Task: estimate the ML-r²SCAN result for non-crystalline ZnO-Al2O3-In2O3-GeO2 (molar ratio 69.2:20.1:5.7:5) (remark: a learned potential made the glass).
Answer: low-frequency dielectric constant 11

Task: estimate the ML-r²SCAN result for non-crystalline S43Se35As14Sb8 (remark: a learned potential made the glass).
Answer: low-frequency dielectric constant 10

Q: What does ML-r²SCAN give for non-crystalline ZnO-WO3-Ga2O3 (molar ratio 72.8:18.5:8.7) (remark: a learned potential made the glass)?
A: The low-frequency dielectric constant is 13.

Task: estimate the ML-r²SCAN result for non-crystalline HfO2-Lu2O3 (molar ratio 67.5:32.5) (remark: a learned potential made the glass).
Answer: low-frequency dielectric constant 17

Task: estimate the ML-r²SCAN result for non-crystalline Se51Ge42Sb7 (remark: a learned potential made the glass).
Answer: low-frequency dielectric constant 20

Task: estimate the ML-r²SCAN result for amorphous Hf38Y32Zr30 oxynitride with 29% N (remark: a learned potential made the glass).
Answer: low-frequency dielectric constant 23

Task: estimate the ML-r²SCAN result for amorphous Hf92Sc8 oxide (remark: a learned potential made the glass).
Answer: low-frequency dielectric constant 19

Q: What does ML-r²SCAN give for non-crystalline H42N24Pb18C16 (mass density 2.007 g cm⁻³) (remark: a learned potential made the glass)?
A: The low-frequency dielectric constant is 14.

Task: estimate the ML-r²SCAN result for non-crystalline PO0.49N1.34 (remark: a learned potential made the glass).
Answer: low-frequency dielectric constant 7.3

Q: What does ML-r²SCAN give for non-crystalline Si0.7La0.2Al0.1O1.21N0.43 (remark: a learned potential made the glass)?
A: The low-frequency dielectric constant is 10.

Task: estimate the ML-r²SCAN result for non-crystalline HfO2-SiO2-TiO2 (molar ratio 44:42:14) (remark: a learned potential made the glass).
Answer: low-frequency dielectric constant 11

Task: estimate the ML-r²SCAN result for non-crystalline In2O3-ZnO-SiO2-SnO2 (molar ratio 48.1:28.1:17.8:5.9) (remark: a learned potential made the glass).
Answer: low-frequency dielectric constant 14